Calculated results with some random noise added

approximate HSE06 predicts that the Ta_Zr-Y_Zr complex in monoclinic ZrO2 has a location of ε(+1/0) above the valence band edge of 0.45 eV.